Approximate values: calculated results with some random noise added.

Approximate r2SCAN (Ansatz, unrelaxed) predicts the dopant segregation energy referenced to the bulk for wide model 3 of the a-Ti0.50(Si,Ge)0.50/Si0.5Ge0.5 interface with S_Ge in plane 4 (site 5, first shell of 1 Ge and 3 Si) to be -0.84 eV.
We report the approximate r2SCAN (VASP, relaxed) dopant segregation energy referenced to the bulk for As for Si in plane 2 (site 1, with 4 Si as neighbours) at a contact of amorphous Ti0.33Si0.67 on Si, sample 2 as about -0.8 eV.
In approximate r2SCAN (Ansatz, on VASP's structure), the dopant segregation energy referenced to the bulk associated with As substituting for Si in atomic layer 2 (site 3, coordinated by 1 Ti, 2 Ge and 2 Si) in sample 2 of an amorphous Ti0.62(Si,Ge)0.38 contact on Si0.5Ge0.5 is about -0.9 eV.
In approximate r2SCAN (Ansatz, on VASP's structure, spin orbit: False), the dopant segregation energy referenced to the bulk associated with Sn for Si in plane 5 (site 1, with 3 Ge and 1 Si as neighbours) at a contact of amorphous Ti0.50(Si,Ge)0.50 on Si0.5Ge0.5, sample 13 is -0.08 eV.
Going by approximate HSE06 + spin-orbit coupling, the dopant segregation energy referenced to the bulk for the Si-site Ga impurity in the amorphous overlayer of Ti0.33(Si,Ge)0.67/Si0.5Ge0.5 contact sample #4 (site #7, neighbors Ti ×4, Ge ×2, Si ×2) should be about -0.65 eV.
Applied to S for Ge in plane 1 (site 3, with 1 Ti, 2 Ge and 1 Si as neighbours) at a contact of amorphous Ti0.50(Si,Ge)0.50 on Si0.5Ge0.5, sample 19, approximate r2SCAN (VASP, relaxed) gives the dopant segregation energy referenced to the bulk as about -2.26 eV.
With exchange and correlation described by approximate r2SCAN (VASP, relaxed), the dopant segregation energy referenced to the bulk for S substituting for Si in plane 1 (site 1, 4 Si neighbors) at the a-Ti0.33Si0.67/Si interface, sample 3 is about -1.3 eV.
The entry for the a-Ti0.50Si0.50/Si contact with Si-site Sn in the film (wide sample #4, site #22, neighbors 8 × Ti, 2 × Si) records the approximate r2SCAN (VASP, relaxed) dopant segregation energy referenced to the bulk as 0.8 eV.
Entry for a substitutional indium impurity at the amorphous-Ti0.50Si0.50-on-Si contact (sample 15, atomic plane 2, Si site 4, first shell of 1 Ti and 4 Si): approximate HSE06 + spin-orbit coupling dopant segregation energy referenced to the bulk = about -1.5 eV.
Checked the approximate r2SCAN (Ansatz, on VASP's structure, k points: 4) dopant segregation energy referenced to the bulk for Se for Si in plane 3 (site 1, with 3 Ge and 1 Si as neighbours) at a contact of amorphous Ti0.33(Si,Ge)0.67 on Si0.5Ge0.5, sample 4 and got about -0.88 eV.
The approximate r2SCAN (VASP, relaxed) data give the dopant segregation energy referenced to the bulk for Sn_Ge at the a-Ti0.33(Si,Ge)0.67/Si0.5Ge0.5 interface (layer 2, site 4, neighbors: 1 Ti + 3 Ge + 1 Si, sample 4) as about 0.1 eV.
The dopant segregation energy referenced to the bulk for the P impurity occupying Ge site 3 in the amorphous Ti0.50Ge0.50 contact film on Ge (sample 1, neighbouring atoms: 5 Ti and 2 Ge), according to approximate r2SCAN (VASP, unrelaxed), is about -1.06 eV.
Approximate HSE06 + spin-orbit coupling | the As-doped a-Ti0.50(Si,Ge)0.50/Si0.5Ge0.5 contact (wide sample 3, dopant on Si site 1 in plane 4, coordination: 2 Ge + 2 Si) | dopant segregation energy referenced to the bulk | -0.85 eV
The dopant segregation energy referenced to the bulk obtained with approximate r2SCAN (VASP, unrelaxed) for P_Si at the a-Ti0.50Si0.50/Si interface (wide sample 6, layer 1, site 5, nearest neighbors: 1 Ti, 4 Si) is about -0.64 eV.
Using approximate HSE06 + spin-orbit coupling, we find that the dopant segregation energy referenced to the bulk for the Ge-site In impurity in the amorphous overlayer of Ti0.33(Si,Ge)0.67/Si0.5Ge0.5 contact sample #3 (site #6, neighbors Ti ×3, Ge ×1, Si ×2) is -1.03 eV.
The dopant segregation energy referenced to the bulk obtained with approximate HSE06 (Ansatz, unrelaxed, spin orbit: False) for Sb for Si in plane 1 (site 2, with 1 Ti and 4 Si as neighbours) at a contact of amorphous Ti0.50Si0.50 on Si, wide sample 9 is -0.8 eV.
For the dopant segregation energy referenced to the bulk for Si0.5Ge0.5 contacted by amorphous Ti0.33(Si,Ge)0.67 (sample 2) with P in place of Ge at site 4 of plane 4 (neighboring atoms: 1 Ge, 3 Si), the approximate HSE06 (VASP, unrelaxed) value is about -1.0 eV.
